According to an ML model of the study of adsorption in HSE06+D4 (starting from r2SCAN's structures), the (11-20) surface of Y2In4Te3Se4 (R3m) has an E_ads(H) from HSE06+D4 of 0.06 eV.
At the ML-r2SCAN level, SrCa5S6 (C2/m) (temperature: 300 K) shows a lattice thermal conductivity κ_pure of isotopically pure material of 10.1 W m⁻¹ K⁻¹.
At the ML-r2SCAN+rVV10 with HSE06 band edges level, Ir(111) on top of Si3N4(0001) (β-silicon nitride structure) shows a Schottky barrier to the conduction band of 4.25 eV.
According to ML-r2SCAN, ThZr7O16 (Cccm) has a predicted energy band gap of 4.33 eV.
At the ML-r2SCAN level, Th4V3P3S9 (C2/m) shows a predicted energy band gap of 0.00 eV.
At the ML-HSE06+D3 level, a neutral vacant sulfur site in Bi3ScS6 (R3m) (S-rich conditions) shows a defect formation enthalpy ΔH_f of 1.80 eV.
According to ML-r2SCAN+U, CoSnTaO6 (P4_2nm) has a m_h of 3.3 m₀.
At the ML-r2SCAN+U level, LaMnF6 (P2_1/m) shows an E_form of -3.63 eV per atom.